These calculated values have been blurred a little, so none is exact.

For reference, the approximate r2SCAN (Ansatz, on a learned potential's structure, coarse mesh) ΔE_seg per defect for the Ir Σ13(134) GB with interstitial C (site 3), substitutional F (expanded site) and substitutional N (compressed site) is about -0.66 eV.
For the C-doped Co Σ19(331) grain boundary (large-volume substitutional site), the approximate LDA (VASP) ΔE_seg per defect is -0.29 eV.
Checked the approximate r²SCAN ΔE_seg per defect for a Σ3(111) grain boundary in Mo with N for its roomy atom and got -2.32 eV.
Next is a Σ11(332) grain boundary in W with B in hole 2 and O in hole 3 and Si for its roomy atom, where approximate r²SCAN puts the ΔE_seg per defect at about -2.29 eV.
Using approximate r²SCAN, we find that the ΔE_seg per defect for a Σ = 3 (111) boundary in copper with one Si_Cu (large-volume site) and one vacancy V_Cu (small-volume site) per 3× cell is -0.1 eV.
Going by approximate r²SCAN, the ΔE_seg per defect for the S-doped Ru (11-24) GB (model 2, interstitial site 2) should be about -2.5 eV.
The short answer is that the approximate r2SCAN (Ansatz, on a learned potential's structure, mesh ang: 32) ΔE_seg per defect for a Σ5(210) grain boundary in Rh with Si in hole 1 and Si in hole 2 is -0.3 eV.
According to approximate LDA (VASP, on a learned potential's structure, grain ang: 14, mesh ang: 30, relaxed ang: 9), the ΔE_seg per defect for the Mo Σ3(111) CSL boundary with C solute in interstitial void no. 1 (2-fold simulation cell) equals about -2.7 eV.
